At the ML-r²SCAN level, In2Ga5Ag3Hg5Se17 (#8) shows an electronic permittivity by r2SCAN of 8.6.
According to ML-r2SCAN+U and HSE06, LiMoF4 (P21/c) has an electronic permittivity of 2.33.
At the ML-r2SCAN0 level, CaThO3 (Pnma) shows an electronic permittivity of 3.61.
According to ML-HSE, BaTi(AsO4)2 (#147) has an electronic permittivity of 3.34.
According to ML-r2SCAN0, Sr2Al3GaB4O14 (#5) has an electronic permittivity of 2.58.
At the ML-HSE06, on the structure from r2SCANh level, Sc2GaAlO6 (#4) shows an electronic permittivity in HSE06 of 3.87.
According to ML-r²SCAN, LiSrBiS3 (#11) has an electronic permittivity by r2SCAN of 6.41.
According to ML-r²SCAN, K3PdCl7 (#8) has an electronic permittivity of 3.43.
According to ML-HSE, LaC2AtO6 (#117) has an electronic permittivity of 3.27.
At the ML-r2SCAN and r2SCAN+rVV10 level, Tl2GeO3 (#2) shows an electronic permittivity of 4.99.
At the ML-HSE level, Li2NaTaTe2S2 (#35) shows an electronic permittivity of 3.94.
According to ML-r²SCAN, BiCuF6 (#2) has an electronic permittivity by r2SCAN of 4.36.
According to ML-r²SCAN, Zr9Ti2Sn5O32 (#3) has an electronic permittivity of 4.78.
According to ML-r2SCAN and r2SCAN+rVV10, Ba5Se4S (Immm) has an electronic permittivity of 4.68.
According to ML-r²SCAN, ScIn7Ge8O24 (#81) has an electronic permittivity of 4.28.
At the ML-r2SCAN and HSE06 level, CuAlCr4Se8 (#216) shows an electronic permittivity of 9.3.
According to ML-r²SCAN, orthorhombic silver thiogallate has an electronic permittivity of 6.13.
At the ML-HSE level, K2Sn3O7 (#62) shows an electronic permittivity of 3.31.
According to ML-r²SCAN, double perovskite barium erbium niobate has an electronic permittivity by r2SCAN of 4.45.
According to ML-HSE, ZrGe3O8 (#2) has an electronic permittivity of 4.04.
According to ML-r²SCAN, Nd2DyV3O12 (#194) has an electronic permittivity by r2SCAN of 3.76.
According to ML-r2SCAN and r2SCAN+rVV10, NbBr4 (niobium tetrabromide) (#12) has an electronic permittivity of 5.28.
At the ML-HSE level, HfGeO4 (hafnium germanate) (#82) shows an electronic permittivity of 2.49.
At the ML-r²SCAN level, Gd3BiO3 (#147) shows an electronic permittivity of 9.8.